Surrogate-model predictions

formula	space group	system	method	remark	result
ZnSe (zinc selenide)	-	pair made of an interstitial fluorine atom and a barium atom occupying a zinc lattice site	estimated DFT-HSE06	shallow levels aren't counted	transition level below conduction band (+1/0) 2.29 eV
4H-SiC	-	pair made of an interstitial oxygen atom and an interstitial chlorine atom	ML-estimated DFT-HSE06	shallow levels aren't counted	transition level below conduction band (+1/-1) 1.01 eV
GaN (gallium nitride)	-	pair made of a fluorine atom occupying a nitrogen lattice site and a carbon atom occupying a nitrogen lattice site	estimated DFT-HSE06	shallow levels aren't counted	transition level below conduction band (+1/-1) 0.17 eV
tetragonal SrTiO3	I4/mcm	Y on Ti's site next to interstitial vanadium (V, which isn't a vacancy)	estimated DFT-HSE06	shallow levels aren't counted	transition level below conduction band (+2/+1) 1.41 eV